Properties predicted by machine learning for real and hypothetical materials (not calculations).

[ML-r2SCAN+rVV10 with HSE06 band edges] single-layer GeSe supported on CoSi2 (111) (remark: this method failed a lab check): n-type barrier height = 1.16 eV
[ML-r2SCAN+rVV10 with HSE06 band edges] single-layer MoSSe (S side down) supported on Nb (100) (remark: this method failed a lab check): n-type barrier height = 0.85 eV
[ML-r2SCAN+rVV10 with HSE06 band edges] single-layer SnS supported on In (101) (remark: this method failed a lab check): n-type barrier height = 0.76 eV
[ML-r2SCAN+rVV10 with HSE06 band edges] single-layer PdSe2 supported on WSi2 (110) (remark: this method failed a lab check): n-type barrier height = 0.87 eV
[ML-r2SCAN+rVV10 with HSE06 band edges] single-layer GaSe supported on NiSi2 (110) (remark: this method failed a lab check): n-type barrier height = 1.31 eV
[ML-r2SCAN+rVV10 with HSE06 band edges] monolayer InSe on ZrN(100) (remark: this method failed a lab check): n-type barrier height = 0.26 eV
[ML-r2SCAN+rVV10 with HSE06 band edges] single-layer MoSSe (S side down) supported on Y (0001) (remark: this method failed a lab check): n-type barrier height = 0.57 eV
[ML-r2SCAN+rVV10 with HSE06 band edges] single-layer MoSSe (S side down) supported on Sb (0001) (remark: this method failed a lab check): n-type barrier height = 0.13 eV
[ML-r2SCAN+rVV10 with HSE06 band edges] single-layer PtTe2 supported on Mo (111) (remark: this method failed a lab check): n-type barrier height = 1.14 eV
[ML-r2SCAN+rVV10 with HSE06 band edges] monolayer ZrSe3 on Ti3C2Cl2 (remark: this method failed a lab check): n-type barrier height = 0.40 eV
[ML-r2SCAN+rVV10 with HSE06 band edges] monolayer WSi2N4 on Rh(110) (remark: this method failed a lab check): n-type barrier height = 0.72 eV
[ML-r2SCAN+rVV10 with HSE06 band edges] monolayer arsenene on PdBi2 (remark: this method failed a lab check): n-type barrier height = 0.50 eV
[ML-r2SCAN+rVV10 with HSE06 band edges] monolayer BiOCl on Zr(0001) (remark: this method failed a lab check): n-type barrier height = 0.60 eV
[ML-r2SCAN+rVV10 with HSE06 band edges] single-layer PdS2 supported on TiN (110) (remark: this method failed a lab check): n-type barrier height = 0.86 eV
[ML-r2SCAN+rVV10 with HSE06 band edges] monolayer GeS on TaN(110) (remark: this method failed a lab check): n-type barrier height = 1.22 eV
[ML-r2SCAN+rVV10 with HSE06 band edges] single-layer ZrSe2 supported on Sb (01-12) (remark: this method failed a lab check): n-type barrier height = 0.23 eV